Machine-learning estimates, not calculations

We ran ML-r2SCAN+rVV10 on palladium tetrafluoride (010) covered by neodymium orthoborate (011) and found that its work of separation is 2.11 J/m².
When sodium(110) covered by aluminum(111) is calculated with ML-r2SCAN+rVV10, the work of separation is 0.91 J/m².